ML-r²SCAN predicts that the (001) surface of V2W3Mo3 in Immm has an electron work function of 4.7 eV. ML-r²SCAN predicts that the (100) surface of CdAl2O4 in Ama2 has an ionisation energy of 6.7 eV. ML-r²SCAN gives the (100) facet of orthorhombic Sc2Th in Cmmm an electron work function of 3.1 eV. ML-r2SCAN+rVV10 gives cubic potassium (100) on orthorhombic calcium metaniobate (100), fit 4 (remark: this method failed a lab check) a work of interfacial separation of 1.1 J/m^2.